Approximate values: calculated results with some random noise added.

Note that the approximate DFT-r2SCAN migration energy barrier Em parallel to the (0 0 1) plane for diffusion of interstitial Ta in bulk 2H-tungsten disulfide (charge state 0, unpaired electrons: 5) (remark: If the spin changes on the way, to 1 unpaired electrons, the barrier in r2SCAN could be as low as 1.19 eV; If the spin changes on the way, to 1 unpaired electrons, the barrier in HSE06 could be as low as 1.63 eV; If the spin changes on the way, to 3 unpaired electrons, the barrier in r2SCAN could be as low as 1.25 eV; If the spin changes on the way, to 3 unpaired electrons, the barrier in HSE06 could be as low as 1.65 eV) is about 1.59 eV.
The entry for Cl migration by the vacancy mechanism in Y3Al5O12 (Ia-3d, garnet, on O's site, paired with a vacancy of O, charge +3) records the approximate DFT-r2SCAN E_mig for 3D diffusion as 2.12 eV.
Approximate DFT-r2SCAN | diffusion of interstitial P in ordered ferroelectric Hf0.5Zr0.5O2 (charge state -1) | energy barrier for migration along [0 0 1] | 0.7 eV
Estimated E_mig for 3D diffusion for diffusion of interstitial He in ordered zinc-blende Si0.5Ge0.5 (charge state 0) (approximate DFT-r2SCAN): about 1.09 eV.
If approximate DFT-r2SCAN is used for diffusion of the Co_Ti-Vac_Ti complex in rock-salt titanium carbide (remark: The search reached its limit of time before it had tried every likely hop, so a lower path is likelier than usual; The C atoms round a vacancy of Ti can bond to each other in many ways, of which a search meets only some), the resulting E_mig for 3D diffusion is 6.38 eV.
This section concerns diffusion of interstitial Cu in bixbyite indium oxide (charge state +1), whose E_mig for 3D diffusion in approximate DFT-r2SCAN is about 0.3 eV.
Estimated energy barrier for migration along [1 1 0] for F migration by the interstitial mechanism in SnO2 (P42/mnm, rutile, charge +1) (approximate DFT-r2SCAN): 1.91 eV.
For the migration energy barrier Em parallel to the (0 0 1) plane for Li migration by the vacancy mechanism in ZnO (P63mc, wurtzite, on Zn's site, paired with a vacancy of Zn, charge -3) (remark: The guest and the vacancy have formal charges of one sign, so they may repel, and be kept together only by the definition), the approximate DFT-r2SCAN value is 0.91 eV.
Entry for diffusion of interstitial Cl in bixbyite scandium oxide (charge state +1): approximate DFT-r2SCAN E_mig for 3D diffusion = about 1.6 eV.
Modelling diffusion of interstitial Al in rutile titanium dioxide (charge state +3) with approximate DFT-r2SCAN, one finds that the energy barrier for migration along [0 0 1] is 0.06 eV.
[approximate DFT-HSE06] The energy barrier for migration along [0 0 1] for diffusion of the Hf_Zr-Vac_Zr complex in monoclinic zirconia (charge state -4) is 3.08 eV.
For diffusion of interstitial N in bulk 2H-molybdenum disulfide (charge state 0, unpaired electrons: 1), the migration energy barrier Em parallel to the (0 0 1) plane at the approximate DFT-HSE06 level of theory is 2.36 eV.
In the approximate DFT-r2SCAN description of diffusion of interstitial Pt in rutile germanium dioxide (charge state +2), the energy barrier for migration along [0 0 1] is 1.22 eV.
